Learned estimates of DFT results for possibly hypothetical materials (not calculations)

According to ML-r²SCAN, BaInO$_4$ (P$\bar{3}$m1) has an estimated energy gap of 0.00 eV.

According to ML-r²SCAN, the (001) surface of HfZr4Ru5 (P2/m) has a specific surface energy of 2.42 J/m^2.

At the ML-r²SCAN level, Hf$_2$NO (P$\bar{3}$m1) shows a formation energy of -2.19 eV per atom.

At the ML-r2SCAN+rVV10 level, PbS$_4$TlV (P2$_1$/m) shows an effective mass of holes of 1.27 m_e.

According to ML-HSE06, Sr2RuTaO6 (Fm-3m) has an estimated energy gap of 0.18 eV.

According to ML-r2SCAN with HSE06's shift, amorphous Ga55Si30Al15 oxide (remark: a learned potential made the glass; this method failed a lab check) has an estimated Tauc gap energy E$_T$ of 4.23 eV.

At the ML-r2SCAN+rVV10 level, monolayer WSSe (S side down) on Ru(0001) shows an ideal work of separation (unrelaxed) of 1.46 J/m^2.

At the ML-r²SCAN level, Ag$_2$Al$_2$Se$_3$Te (C2) (remark: without LO-TO splitting) shows an ω$_{max}$(Γ) of 360 cm-1.